However they are worded, all statements below give machine-learned estimates of the named method's results, not calculations or measurements. Some random noise has been added.

We report the ML-predicted HSE06 defect-pair binding energy (all species neutral, positive for attraction) for the Zn_Si substitutional defect immediately neighbouring the Si monovacancy in orthorhombic Si2N2O as about 3.1 eV.
Evaluating the complex binding energy (sum of the two neutral formation energies minus that of the neutral pair) for Zn on the Zr sublattice as a nearest neighbour of an extra Zn atom between lattice sites in ZrSiO4 (I41/amd) with ML-predicted HSE06 gives 6.4 eV.
Going by ML-predicted HSE06, the binding energy (drop in energy from two distant neutral defects to one neutral pair) for one Au atom in place of a host Sn atom in the first coordination shell of substitutional N on the O site in SnO2 (P42/mnm) should be 1.44 eV.
If ML-predicted HSE06 is used for the Zr_Mo substitutional defect and substitutional Sr on the Mo site side by side in monolayer MoSe2, the resulting binding energy (neutral pair relative to its separate neutral parts, positive if bound) is 0.85 eV.
With ML-predicted HSE06, the defect-pair binding energy (all species neutral, positive for attraction) for P substituting for O paired with Bi on the O sublattice at nearest-neighbour distance in CeO2 is about 1.16 eV.
With exchange and correlation described by ML-predicted HSE06, the defect binding energy (pair and separate parts all uncharged, positive means bound) for the Fe_i defect next to the Te monovacancy in zinc-blende CdTe is about 1.79 eV.
Our ML-predicted HSE06 estimate of the pair binding energy (neutral charge states, negative if unbound) for the first-neighbour pair formed by the O vacancy and the Li interstitial in ZrO2 (P21/c) is 0.84 eV.
Evaluating the binding energy (drop in energy from two distant neutral defects to one neutral pair) for the nearest-neighbour pair of In at a site normally held by W and O at a site normally held by S in WS2 (P63/mmc) with ML-predicted HSE06 gives 0.45 eV.
Q: What is the ML-predicted HSE06 binding energy (drop in energy from two distant neutral defects to one neutral pair) for the first-neighbour pair formed by substitutional Si on the O site and Se at a site normally held by O in bixbyite Y2O3? A: about 0.04 eV.
System: In substituting for Zr adjacent to a single Ni interstitial in zircon, ZrSiO4; functional: ML-predicted HSE06; association energy (energy released on pairing, with all species neutral): 5.5 eV.
With ML-predicted HSE06, the defect-defect binding energy for a pair of adjacent defects in bixbyite In2O3 comprising the Pt_In substitutional defect and a vacancy left by a missing In atom (remark: all defects neutral) is 1.01 eV.
[ML-predicted HSE06] The binding energy (separated minus paired, all defects neutral) for SnO containing F at an interstitial site and F occupying one O site as nearest neighbours is 0.9 eV.
The ML-predicted HSE06 prediction for the pair binding strength (energy by which the neutral pair lies below its separate neutral constituents) of the nearest-neighbour pair of Na at an interstitial site and a single Zn interstitial in TiO2 (I41/amd) is 0.8 eV.
ML-predicted HSE06 pair binding energy (energy of the isolated neutral defects minus that of the neutral pair) for hafnon, HfSiO4 with Sr on the Hf sublattice sitting right next to the H interstitial: 5.8 eV.
For the first-neighbour pair formed by Nb at an interstitial site and an interstitial Co atom in ZnS, the ML-predicted HSE06 binding energy (energy released when two neutral defects form a neutral pair) is about 2.45 eV.
Note that the ML-predicted HSE06 binding energy (energy released when two neutral defects form a neutral pair) for W occupying one Cd site with the Co_i defect as its nearest neighbour in CdTe is 1.72 eV.
If ML-predicted HSE06 is used for a pair of adjacent defects in BN (F-43m) comprising an extra B atom between lattice sites and Y on the B sublattice (remark: all defects neutral), the resulting pairwise binding energy is 1.37 eV.
Note on Cl occupying one Se site and Sb at a site normally held by Se in adjacent positions in the monolayer WSe2 lattice: binding energy (separated minus paired, all defects neutral) with ML-predicted HSE06 is about 1.3 eV.
